Read every value below as a machine-learned estimate of what the stated method would give, not as a calculation or measurement. Some random noise has been added.

For reference, the estimated r2SCAN segregation energy for In occupying one Ge site located at the Ge(111)/NbO boundary (remark: an idealized interface) is -2.2 eV.
For reference, the estimated HSE06 defect binding energy (pair and separate parts all uncharged, positive means bound) for substitutional C on the O site in the first coordination shell of a single Ti interstitial in rhombohedral LaAlO3 is 5.70 eV.
Going by estimated r2SCAN+rVV10, the work of separation after relaxation for TiSi(001) (FeB structure) coated with Al3Sc(111), with O at a dose of 8.5e14 cm^-2 at the boundary (remark: this method has passed no lab check, and failed one on pairs that react) should be 1.0 J/m².
According to estimated HSE06, the neutral-state binding energy for substitutional Ag on the Ge site as a nearest neighbour of substitutional Sn on the Ge site in germanium equals 0.28 eV.
As for MgGa2O4(001) (spinel structure) covered first with 1.3e15 F atoms per square centimetre and then with Ru(0001) (remark: this method failed a lab check: a work of adhesion's change between two substrates), the work of adhesion (energy per area to part the interface into relaxed surfaces, leaving the impurity where the energy is lower) with estimated r2SCAN+rVV10 comes out at 0.65 J/m².
We report the estimated HSE06 pair dissociation energy (energy needed to split the neutral pair into isolated neutral defects) for zinc-blende GaSb in which a vacant Ga site has captured interstitial B as about 3.4 eV.
This section concerns interstitial S sitting between the amorphous Al2Hf2O7 film and the Si(001) surface (remark: an idealized interface; a learned potential made the glass), whose segregation energy (dopant energy at the best interface site minus that inside the semiconductor) in estimated r2SCAN is -2.3 eV.
Next is Al on the Si sublattice at the interface between amorphous La0.9Ga0.1O1.5 and SiGe(001) (remark: an idealized interface; a learned potential made the glass), where estimated r2SCAN puts the segregation energy (negative when the best interface site is more stable than a site inside the semiconductor) at -0.4 eV.
Estimated HSE06 binding energy for a pair of adjacent defects in α-Al2O3 comprising an interstitial Ru atom and the Cl_O substitutional defect (remark: all defects neutral): -1.3 eV.
With estimated r2SCAN+rVV10, the work of separation after relaxation for the Cd(0001)/V-ended SrVO3(001) (cubic perovskite structure) boundary decorated with 1.1e15 H atoms per square centimetre (remark: this method has passed no lab check, and failed one on pairs that react) is 0.3 J/m2.
